Surrogate-model predictions

We ran surrogate r2SCAN+rVV10 on a rhombohedral B13C2(01-15)/tetragonal CoPt(001) stack and found that its work of separation is 4.46 J/m². When a trigonal IrGe4(10-10)/orthorhombic BaZnOS(010) stack is calculated with surrogate r2SCAN+rVV10 (remark: this method failed a lab check: work of separation), the work of separation is 0.84 J/m². We ran surrogate r2SCAN+rVV10 on a cubic Cu(100)/cubic ScNiSb(110) stack (remark: this method failed a lab check: work of separation) and found that its work of separation is 2.38 J/m². We ran surrogate r2SCAN+rVV10 on a monoclinic BiVO4(010)/tetragonal AgYTe2(001) stack and found that its work of separation is 0.93 J/m². When an orthorhombic Rh2S3(001)/orthorhombic LaYO3(100) stack is calculated with surrogate r2SCAN+rVV10, the work of separation is 1.55 J/m². When a cubic TmIn3(110)/tetragonal SnO2(100) stack is calculated with surrogate r2SCAN+rVV10 (remark: this method failed a lab check: work of separation), the work of separation is 2.27 J/m². When a cubic Mo(100)/tetragonal Sn(101) stack is calculated with surrogate r2SCAN+rVV10, the work of separation is 3.81 J/m². We ran surrogate r2SCAN+rVV10 on a hexagonal K3As(10-10)/rhombohedral InF3(01-12) stack and found that its work of separation is 1.33 J/m². When Sr(111)/IrO2(110) (rutile type) is calculated with surrogate r2SCAN+rVV10 (remark: this method has passed no lab check, and failed one on pairs that react), the work of separation is 3.53 J/m². When a rhombohedral MoB2(01-12)/rhombohedral LiRhO2(0001) stack is calculated with surrogate r2SCAN+rVV10 (remark: this method failed a lab check: work of separation), the work of separation is 1.74 J/m². We ran surrogate r2SCAN+rVV10 on a hexagonal AlTi4N3(0001)/cubic CdTe(110) stack (remark: this method failed a lab check: work of separation) and found that its work of separation is 2.15 J/m². We ran surrogate r2SCAN+rVV10 on Pm-3m TiTc(100) on Fm-3m ThN(100) and found that its work of separation is 3.04 J/m². When P63/mmc Mg(0001) on Fm-3m NdTe(100) is calculated with surrogate r2SCAN+rVV10, the work of separation is 0.82 J/m². We ran surrogate r2SCAN+rVV10 on a cubic SrMg(100)/cubic Co(111) stack and found that its work of separation is 2.46 J/m². When Pm-3m HoRh(110) on R-3c Ni3C(10-14) is calculated with surrogate r2SCAN+rVV10, the work of separation is 3.84 J/m². When Fm-3m HoS(100) on Fm-3m K2Se(111) is calculated with surrogate r2SCAN+rVV10 (remark: this method failed a lab check: work of separation), the work of separation is 0.41 J/m². When a cubic YPd3(111)/tetragonal Nb5Si3(101) stack is calculated with surrogate r2SCAN+rVV10, the work of separation is 3.36 J/m². We ran surrogate r2SCAN+rVV10 on an orthorhombic WTe2(001)/monoclinic V2O5(001) stack (remark: this method failed a lab check: work of separation) and found that its work of separation is 0.34 J/m². When a hexagonal Mg(10-10)/hexagonal Hf(10-10) stack is calculated with surrogate r2SCAN+rVV10, the work of separation is 2.75 J/m². We ran surrogate r2SCAN+rVV10 on a rhombohedral Al2O3(01-12)/tetragonal CdAs2(100) stack and found that its work of separation is 0.67 J/m². We ran surrogate r2SCAN+rVV10 on a cubic Co2MnSi(111)/cubic V3Ge(111) stack and found that its work of separation is 5.39 J/m². When a cubic Ni(111)/hexagonal Li3As(10-11) stack is calculated with surrogate r2SCAN+rVV10 (remark: this method failed a lab check: work of separation), the work of separation is 1.71 J/m². When CuZn(110) on Li2O(110) (antifluorite structure) is calculated with surrogate r2SCAN+rVV10 (remark: this method failed a lab check: a work of adhesion's change between two substrates), the work of separation is 1.06 J/m². We ran surrogate r2SCAN+rVV10 on a cubic ScSb(100)/rhombohedral CuGaO2(01-12) stack (remark: this method failed a lab check: work of separation) and found that its work of separation is 0.84 J/m². We ran surrogate r2SCAN+rVV10 on a rhombohedral MoB2(01-12)/cubic ZnTe(110) stack (remark: this method failed a lab check: work of separation) and found that its work of separation is 1.2 J/m². We ran surrogate r2SCAN+rVV10 on a trigonal Te(10-10)/trigonal BaSb2O6(11-20) stack and found that its work of separation is 0.39 J/m². When a monoclinic Nb2Se3(10-1)/cubic Co2MnGa(110) stack is calculated with surrogate r2SCAN+rVV10, the work of separation is 1.41 J/m². When Fm-3m LaS(100) on Fm-3m Co2MnSi(111) is calculated with surrogate r2SCAN+rVV10, the work of separation is 2.26 J/m². When an orthorhombic Ag2BaSnSe4(001)/tetragonal SrMoO4(112) stack is calculated with surrogate r2SCAN+rVV10, the work of separation is 0.73 J/m². We ran surrogate r2SCAN+rVV10 on P41212 SiO2(100) on P4/nmm SrHCl(001) and found that its work of separation is 1.04 J/m². We ran surrogate r2SCAN+rVV10 on Pd(001)/BaO-terminated BaSnO3(001) (cubic perovskite type) (remark: this method failed a lab check: a work of adhesion's change between two substrates) and found that its work of separation is 1.01 J/m². When Pmc21 InGaN2(100) [wurtzite (11-20)] on F-43m BeTe(110) is calculated with surrogate r2SCAN+rVV10, the work of separation is 1.06 J/m².